Neural-network predictions (not calculations)

When a vanadium substitutional on In in InGaN$_{2}$ [I$\bar{4}$2d] is calculated with ML-r2SCAN with HSE06 band edges (remark: further charges may be stable), the trap level E$_{t}$ − E$_{v}$ (0/-1) is 2.20 eV.